Estimates for ideal, clean interfaces

Immm V₃B₄(112) on top of I4/mcm Co₂B(110) by ML-predicted r2SCAN+rVV10 => work of separation 5.4 J/m²
P-62m TaN(10-11) on Fm-3m LaN(100) by ML-predicted r2SCAN+rVV10 (remark: this method failed a lab check: work of separation) => work of separation 1.9 J/m²
Im-3m Fe(110) on P63mc MgTe(10-10) by ML-predicted r2SCAN+rVV10 (remark: this method failed a lab check: work of separation) => work of separation 1.2 J/m²
Ru(0001) on KTaO3(110) (cubic perovskite structure) by ML-predicted r2SCAN+rVV10 (remark: this method failed a lab check: a work of adhesion's change between two substrates) => work of separation 1.1 J/m²
I4/mmm K₂UO₄(001) on top of I4̄ Cu₂ZnGeTe₄(001) by ML-predicted r2SCAN+rVV10 => work of separation 0.6 J/m²
Fm3̄m Al(110) on top of R3̄m RbLaSe₂(101̄4) by ML-predicted r2SCAN+rVV10 (remark: this method failed a lab check: work of separation) => work of separation 0.5 J/m²
Sr(001) on CeO2(111) (fluorite structure) by ML-predicted r2SCAN+rVV10 (remark: this method failed a lab check: a work of adhesion's change between two substrates) => work of separation 1.8 J/m²
F-43m LiZnP(110) on I-42d CuGaSe2(101) by ML-predicted r2SCAN+rVV10 => work of separation 0.7 J/m²
Fm3̄m SrS(100) on top of R3̄m KErTe₂(101̄1) by ML-predicted r2SCAN+rVV10 => work of separation 0.3 J/m²
Im3̄m Fe(100) on top of C2/m TiO(201) by ML-predicted r2SCAN+rVV10 => work of separation 3.4 J/m²
F-43m ZnS(110) on Pna21 ZnGeN2(010) by ML-predicted r2SCAN+rVV10 => work of separation 0.8 J/m²
R3̄m AgScO₂(0001) on top of I4₁/a SrMoO₄(001) by ML-predicted r2SCAN+rVV10 => work of separation 0.7 J/m²
P4₁32 Nb₃Al₂C(100) on top of P4̄2₁m BaS₃(100) by ML-predicted r2SCAN+rVV10 (remark: this method failed a lab check: work of separation) => work of separation 2.6 J/m²
P6/mmm Li₃N(101̄0) on top of I4/mmm RbAgO(110) by ML-predicted r2SCAN+rVV10 => work of separation 0.6 J/m²
R3̄m Ba₃As₂O₈(0001) on top of I4/mmm Ba₃In₂O₆(001) by ML-predicted r2SCAN+rVV10 => work of separation 0.7 J/m²
Fm3̄m Co₂FeAl(111) on top of Pnma Sr₂Sn(101) by ML-predicted r2SCAN+rVV10 (remark: this method failed a lab check: work of separation) => work of separation 2.4 J/m²
P-3m1 PtSe2(0001) on P63/mcm Hf5Si3(10-10) by ML-predicted r2SCAN+rVV10 => work of separation 2.3 J/m²
Fm3̄m NiSi₂(110) on top of Fm3̄m PtSn₂(110) by ML-predicted r2SCAN+rVV10 => work of separation 1.4 J/m²
P63/mmc NiSb(10-11) on Fddd TiGe2(111) by ML-predicted r2SCAN+rVV10 => work of separation 2.2 J/m²
Fm3̄m Au(100) on top of P4/mbm Mo₃B₂(201) by ML-predicted r2SCAN+rVV10 => work of separation 3.2 J/m²
Pmc2₁ ScAlN₂(100) [wurtzite (11-20)] on top of Fd3̄m Mg₂GeO₄(111) by ML-predicted r2SCAN+rVV10 => work of separation 2.5 J/m²
Cmmm Nb₅B₆(010) on top of I4/mmm Na₄OI₂(001) by ML-predicted r2SCAN+rVV10 (remark: this method failed a lab check: work of separation) => work of separation 0.7 J/m²
P4/mmm MnPd(001) on top of F4̄3m LiAlGe(110) by ML-predicted r2SCAN+rVV10 (remark: this method failed a lab check: work of separation) => work of separation 2.5 J/m²
Cmcm TiSi₂(001) on top of Fm3̄m Ca(111) by ML-predicted r2SCAN+rVV10 => work of separation 1.8 J/m²